Crystal & Space group & Case & Method & Ionisation energy [eV] \\
\hline
trigonal RhPbIO$_6$ (0001) & P312 & - & ML-r2SCAN & 4.81 \\
monoclinic Tl$_3$OS$_2$F$_3$ (010) & Cc & - & ML-r2SCAN & 5.40 \\
monoclinic TiHf$_2$S$_6$ (31$\bar{1}$) & P2$_1$/c & - & ML-r²SCAN+U & 6.37 \\
monoclinic CdY$_3$GeSe$_7$ (021) & P2$_1$/c & - & ML-r2SCAN & 5.25 \\
monoclinic ScMoB$_2$O$_6$ (100) & C2/c & - & ML-r²SCAN+U & 5.65 \\
Rb2K2HgBi2 & R-3m & (0001) surface & ML-r²SCAN+rVV10 & 2.58 \\
monoclinic Sn$_2$V$_2$Cu$_3$O$_{12}$ (10$\bar{1}$) & C2/m & - & ML-r²SCAN+U & 7.10 \\
trigonal MgPbCaCl$_6$ (0001) & P$\bar{3}$1c & - & ML-r²SCAN+rVV10 & 7.65 \\
monoclinic CoGa$_2$YO$_6$ (110) & C2/c & - & ML-r2SCAN & 5.78 \\
ScAl2Cl9 & P-3m1 & (10-10) surface & ML-r2SCAN & 8.50 \\
orthorhombic manganese(II) chloride (MnCl$_2$) & Pbca & (120) face & ML-r2SCAN & 6.65 \\
monoclinic magnesium pyroarsenate (Mg$_2$As$_2$O$_7$) & P2$_1$/c & (100) face & ML-r2SCAN & 8.43 \\
Sc2O3 & P21/m & (101) surface & ML-r²SCAN+rVV10 & 7.03 \\
monoclinic Li$_3$Si$_2$Cl$_2$F$_{13}$ (010) & Cm & - & ML-r²SCAN+rVV10 & 8.18 \\
monoclinic MnMgTl$_2$O$_6$ (010) & P2$_1$/c & - & ML-r²SCAN+U & 6.54 \\
tetragonal BeMg$_3$S$_4$ (102) & I$\bar{4}$2m & - & ML-r²SCAN+rVV10 & 6.63 \\
CdSiAsP & Cc & (010) surface & ML-r²SCAN+rVV10 & 5.58 \\
Pb2Bi2Se5 & P-3m1 & (01-12) surface & ML-r2SCAN & 5.07 \\
cubic PaGdRa$_2$O$_6$ (110) & Fm$\bar{3}$m & - & ML-r²SCAN+rVV10 & 4.85 \\
Ge3TeSe2 & C2/m & (001) surface & ML-r²SCAN+rVV10 & 4.41 \\
monoclinic Co$_3$AgSO$_5$ (100) & Cm & - & ML-r2SCAN & 4.82 \\
rhombohedral BiAlZnTe (11$\bar{2}$0) & R3m & - & ML-r2SCAN & 4.84 \\
orthorhombic HfCa$_2$S$_4$ (001) & Pbca & - & ML-r²SCAN+rVV10 & 5.36 \\
orthorhombic TlRb$_5$Se$_4$ (111) & Pmmn & - & ML-r²SCAN+rVV10 & 3.32 \\
Cs2As3 & Cmc21 & (100) surface & ML-r2SCAN & 2.33 \\
orthorhombic barium gallate (BaGa$_2$O$_4$) & Cccm & (011) face & ML-r2SCAN & 5.90 \\
orthorhombic calcium sulfide (CaS) & Pnma & (100) face & ML-r²SCAN+rVV10 & 5.09 \\
Fe3Co2O8 & P21/c & (100) surface & ML-r2SCAN & 6.03 \\
monoclinic VSr$_2$Cl$_6$ (010) & P2$_1$/c & - & ML-r2SCAN & 4.87 \\
cubic Ag$_4$Si$_3$Se$_8$ (100) & P4$_1$32 & - & ML-r²SCAN+rVV10 & 5.54 \\
ZrVO4 & I41/a & (112) surface & ML-r2SCAN & 5.04 \\
NaFeMo2O8 & C2/c & (100) surface & ML-r2SCAN & 7.56 \\